Estimates, from a fitted model

Columns: ML-estimated volume per atom [Å³]; ML-estimated bulk modulus B [GPa]; ML-estimated room-temperature thermal conductivity [W/(cm K)]
NaLi₂NO₃: 11.24 34.9 0.0186
K₀.₉₄Cs₀.₀₆Pt₂S₃: 23.0 34.9 0.0336
NaTbAl: 27.2 35.8 0.067
Ca₆H₁₁PbBr₃N₂: 15.35 30.4 0.0117
AlB₁₄Zr: 8.10 217 0.427
Rb₂KFeC₆N₆ (P2₁/c): 19.49 22.6 0.0156
K₂PdI₂O₃F₄: 18.31 25.8 0.0088
LuEu₂Ge₃: 24.6 59 0.068